Approximate values: calculated results with some random noise added.

Estimated valence band lineup (Ge measured from Si0.25Ge0.75) for the interface of Ge on Si0.25Ge0.75(001) (remark: the alloy is an ordered stand-in) (approximate HSE06): 0.32 eV.
Estimated valence band lineup (Si0.75Ge0.25 measured from Si) for the interface of Si0.75Ge0.25 grown on (110) silicon (remark: the alloy is an ordered stand-in) (approximate r2SCAN): 0.22 eV.
For the valence band lineup (Si0.5Ge0.5 measured from Ge) of the interface of Si0.5Ge0.5 grown on (001) germanium (remark: the alloy is an ordered stand-in), approximate HSE06 yields -0.10 eV.
Approximate HSE06 | the In0.5Al0.5As/In0.5Ga0.5As(001) heterojunction | valence band lineup (In0.5Al0.5As measured from In0.5Ga0.5As) | about -0.4 eV
Entry for the Ge/Si(001) heterojunction: approximate HSE06 valence band lineup (Ge measured from Si) = about 0.8 eV.
The approximate r2SCAN prediction for the valence band lineup (In0.5Al0.5P measured from In0.5Ga0.5P) of the In0.5Al0.5P/In0.5Ga0.5P(001) heterojunction is -0.37 eV.
Our approximate r2SCAN estimate of the valence band lineup (GaAs measured from Ge) for the interface of GaAs grown on (001) germanium is -0.7 eV.
Our approximate HSE06 estimate of the valence band lineup (In0.5Al0.5As measured from In0.5Ga0.5As) for the In0.5Al0.5As/In0.5Ga0.5As(001) heterojunction is about -0.1 eV.
